orthorhombic Mg1 O4 Sr3 (Cmmm, No. 65) was studied in ML-DFT-HSE06, where its high-frequency dielectric constant ε∞ equals 3.40.
the marcasite-type CuSe2 (010)/tetragonal CaMoO4 (001) interface was studied in ML-r2SCAN+rVV10 with HSE06 band edges (remark: this method failed a lab check), where its n-type Schottky barrier height equals 1.63 eV.